A fitted model's guesses for known or invented materials:

At the ML-r2SCAN+rVV10 shifted to the HSE06 gap level, antimony oxychloride (P21/c) shows a n_∞ of 2.08.
According to ML-r2SCAN meta-GGA, Dy2LaAuC (P4/mmm) has a bandwidth of hyperbolic dispersion of 0.000 eV.
According to ML-r2SCAN meta-GGA, Cu2ZnF6 (P21/m) has an elastic constant C11 of 108 GPa.
According to ML-r2SCAN meta-GGA, La2MgO3Zn4 (P-4m2) has an interband contribution to ε_2 at 1.5 eV of 12.4.
According to ML-r2SCAN meta-GGA, SnIn4Zn (P6/mmm) has a solar absorptance α_s (opaque) of 10.1 %.
At the ML-r2SCAN meta-GGA level, delafossite AgYbO2 shows a predicted dE_g^dir/d ln V of -0.46 eV.
According to ML-r2SCAN+rVV10, ZnCoLa2Sb (P4/mmm) has an interband contribution to ε_2 at 1 eV of 22.9.
At the ML-r2SCAN with spin–orbit coupling level, Pd5Ag5K5Br12Cl18 (P-1) shows a r2SCAN gap with SOC of 0.46 eV.